Machine-learning estimates, not calculations

[ML-r2SCAN+rVV10] P42/mnm Ti2N(111) on Fm-3m Co2MnGa(110): work of separation per unit area = 3.96 J/m2
[ML-r2SCAN+rVV10] P42/mnm Ti2N(210) on I4/mcm Mo2B(211): work of separation per unit area = 4.28 J/m2
[ML-r2SCAN+rVV10] I-42d AgAlSe2(101) on Fd-3m ZnFe2O4(100): work of separation per unit area = 1.87 J/m2
[ML-r2SCAN+rVV10] C11b TaNi2(001) on face-centered cubic Al(110): work of separation per unit area = 3.93 J/m2
[ML-r2SCAN+rVV10] tetragonal Ni3P(110) on matlockite-type PbBrF(001) (remark: this method failed a lab check: work of separation): work of separation per unit area = 0.49 J/m2
[ML-r2SCAN+rVV10] SnSe(111) (Cmcm) on rhombohedral Tl2O(0001): work of separation per unit area = 0.38 J/m2
[ML-r2SCAN+rVV10] orthorhombic CaTi2O4(021) on trigonal Ta2C(0001): work of separation per unit area = 3.67 J/m2
[ML-r2SCAN+rVV10] orthorhombic SrSn(010) on hexagonal Co(0001): work of separation per unit area = 1.67 J/m2
[ML-r2SCAN+rVV10] cubic HoTl(110) on rhombohedral KNdS2(10-14) (remark: this method failed a lab check: work of separation): work of separation per unit area = 0.88 J/m2
[ML-r2SCAN+rVV10] hexagonal Ru(10-10) on trigonal Sc2C(01-11): work of separation per unit area = 3.82 J/m2
[ML-r2SCAN+rVV10] face-centered cubic Pd(111) on hexagonal close-packed Os(10-11): work of separation per unit area = 5.32 J/m2
[ML-r2SCAN+rVV10] Fd-3m LaRu2(100) on P4mm BaTiO3(110) (remark: this method failed a lab check: work of separation): work of separation per unit area = 1.75 J/m2
[ML-r2SCAN+rVV10] defect chalcopyrite ZnAl2Te4(100) on triclinic Nb2Se9(010): work of separation per unit area = 0.35 J/m2
[ML-r2SCAN+rVV10] Cu3Au(111)/graphite-type C(0001) stack (remark: this method failed its lab check): interface separation energy = 0.41 J/m2
[ML-r2SCAN+rVV10] tetragonal ZrSiS(001) on γ-Ni(100): work of separation per unit area = 2.6 J/m2
[ML-r2SCAN+rVV10] InSe(0001) (P-6m2) on cubic SrF2(111): work of separation per unit area = 0.3 J/m2
[ML-r2SCAN+rVV10] orthorhombic Ag2SeO4(001) on monoclinic LuNbO4(110): work of separation per unit area = 0.9 J/m2
[ML-r2SCAN+rVV10] orthorhombic Cu2GeTe3(010) on tetragonal FePt(101): work of separation per unit area = 1.56 J/m2
[ML-r2SCAN+rVV10] cubic LuRh2(111) on TaN(10-10) (P-62m): work of separation per unit area = 4.23 J/m2
[ML-r2SCAN+rVV10] Fd-3m NdMg2(110) on Im-3m Na(110): work of separation per unit area = 0.91 J/m2
[ML-r2SCAN+rVV10] cubic Ti2C(100) on hexagonal YCuO2(11-22) (remark: this method failed a lab check: work of separation): work of separation per unit area = 2.2 J/m2
[ML-r2SCAN+rVV10] hexagonal WN(10-10) on orthorhombic SrZrO3(101) (remark: this method failed a lab check: work of separation): work of separation per unit area = 1.77 J/m2
[ML-r2SCAN+rVV10] cubic PtAl(110) on face-centered cubic Pt(111): work of separation per unit area = 3.88 J/m2
[ML-r2SCAN+rVV10] tetragonal SrGa4(101) on tetragonal CuInSe2(101) (remark: this method failed a lab check: work of separation): work of separation per unit area = 1.25 J/m2
[ML-r2SCAN+rVV10] CaF2-type NiSi2(111) on rhombohedral NaTmS2(0001) (remark: this method failed a lab check: work of separation): work of separation per unit area = 0.67 J/m2
[ML-r2SCAN+rVV10] cubic BaF2(111) on tetragonal BaSe3(100): work of separation per unit area = 0.48 J/m2
[ML-r2SCAN+rVV10] rhombohedral Ca2PI(10-14) on B1 MgO(100): work of separation per unit area = 0.48 J/m2
[ML-r2SCAN+rVV10] cubic RuAl(100) on hexagonal K3Sb(0001) (remark: this method failed a lab check: work of separation): work of separation per unit area = 1.63 J/m2
[ML-r2SCAN+rVV10] Fm-3m NdTe(100) on Pm-3m YMg(111): work of separation per unit area = 1.29 J/m2
[ML-r2SCAN+rVV10] K(110)/BaF2(110) stack (remark: this method failed a lab check: a work of adhesion's change between two substrates): interface separation energy = 0.4 J/m2
[ML-r2SCAN+rVV10] Pnma NiSi(111) on I4/mmm HfH2(101): work of separation per unit area = 3.07 J/m2
[ML-r2SCAN+rVV10] cubic CoAl(111) on orthorhombic NiGe(001): work of separation per unit area = 3.81 J/m2